Estimates from a network trained on simulations (not calculations).

ML-r²SCAN+rVV10 predicts that monoclinic Na3Bi3Te5W6Se13 (C2/m, #12) has an effective mass of electrons of 0.54 mₑ.
ML-hybrid DFT (HSE06) predicts that monoclinic K4RhO4 (C2/m, #12) has a predicted bandgap energy of 2.55 eV.
ML-DFT (r2SCAN) predicts that a film of largely disordered AlHf on a-Al2O3, with 4.5 O/nm² at the interface (remark: a learned potential made the glass; this method failed a lab check) has a Φm,eff of 3.48 eV.
ML-DFT (r2SCAN) gives orthorhombic ReTcB4 (Pmma, #51) a plasma frequency ωp of 4.14 eV.
ML-DFT (r2SCAN) gives monoclinic Sr5La5SnIr8Pt (C2/m, #12) a plasma frequency ωp of 2.12 eV.
ML-DFT (r2SCAN) gives a-La2O3-TeO2 (44.9 mol% La2O3, balance TeO2) (remark: a learned potential made the glass) a zero-frequency dielectric constant of 19.4.
ML-DFT (r2SCAN) predicts that hexagonal Ba3YRu2O9 (P-6m2, #187) has a bulk modulus B0 of 126 GPa.
ML-r²SCAN+rVV10 with HSE06 band edges predicts that I4/m CsAgO(110) on Pmc21 ScAlN2(100) [wurtzite (11-20)] has a ΔEv (CsAgO relative to ScAlN2) of -1.24 eV.
ML-r²SCAN+rVV10 predicts that Pm-3m HfIr3(110) on Pnma SrH2(001) (remark: this method failed a lab check) has a work of separation (WoS) of 2.49 J/m2.
ML-hybrid DFT (HSE06) gives monoclinic In2FeF4 (P2/m, #10) a predicted bandgap energy of 0.42 eV.
ML-r²SCAN+rVV10 gives RuAl(110) bonded to quartz-type SiO2(0001) (remark: this method failed a lab check) an interfacial cleavage energy of 0.31 J/m2.
ML-r²SCAN with HSE06's shift gives a-Se56Sn16Te28 (remark: a learned potential made the glass; this method failed a lab check) a predicted Tauc gap of 0.92 eV.
ML-RPBE predicts that orthorhombic SmZnGa (100) (Pmma, #51) has a hydrogen adsorption energy calculated with the RPBE functional of -0.60 eV.
ML-DFT (PBEsol) gives triclinic Li2HP3O9 (100) (P1, #1) a valence band maximum below the vacuum level of 7.82 eV.
ML-DFT (r2SCAN) predicts that Ta5Si3 on AlGaN2(000-1) has an interface energy E_int of 2.11 J/m2.
ML-r²SCAN+U predicts that monoclinic SrWO4 (C2, #5) has a valence-band hole effective mass of 3.6 mₑ.